{"compound": "MgInAlS₄", "space_group": "I4̄", "method": "ML-r²SCAN shifted to the HSE06 gap", "nc(589 nm)": 2.22}
{"compound": "GeV₃O₉", "space_group": "C222₁", "system": "300 K", "method": "ML-r²SCAN+U", "percentage of κ_lat carried by phonon coherences": 21.8}
{"compound": "KLi3ScOF5", "space_group": "P4/mmm", "method": "ML-r²SCAN", "gravimetric heat capacity at constant volume (298 K) [J g⁻¹ K⁻¹]": 1.03}
{"compound": "HgAlGaO₄", "space_group": "Imma", "method": "ML-r²SCAN", "cohesive energy of the solid [eV atom⁻¹]": 4.60}
{"compound": "Pm-3n V3Sb(110) on Pm-3m LaZn(100)", "method": "ML-r²SCAN+rVV10", "V_CPD [eV]": -0.39}
{"compound": "LiGa4Ru8Au3", "space_group": "P4mm", "method": "ML-r²SCAN", "reflectivity for light of wavelength 650 nm [%]": 64.2}
{"compound": "Ag₂MgSnTe₄", "space_group": "P4̄2m", "system": "300 K", "method": "ML-r²SCAN+rVV10", "median group velocity of heat-carrying phonons [km/s]": 1.39}
{"compound": "Nb₂O₅", "space_group": "Pmmn", "method": "ML-GW (G₀W₀@r²SCAN)", "predicted Eg^dir (with SOC) [eV]": 4.41}
{"compound": "TlUVO₆(102̄)", "space_group": "P2₁/c", "method": "ML-r²SCAN", "energy of occupied surface states above the valence band maximum [eV]": 0.298}
{"compound": "CrPaGeO₆", "space_group": "P3̄1c", "method": "ML-r²SCAN+U shifted to the HSE06 gap", "direct absorption edge (α = 10 μm⁻¹) [eV]": 4.72}
{"compound": "SrTlSbSe3", "space_group": "P21/m", "method": "ML-HSE06", "predicted Eg^dir (with SOC) [eV]": 1.04}
{"compound": "MnTe₂O₅(100)", "space_group": "C2/c", "method": "ML-r²SCAN+rVV10", "energy of occupied surface states above the valence band maximum [eV]": 0.200}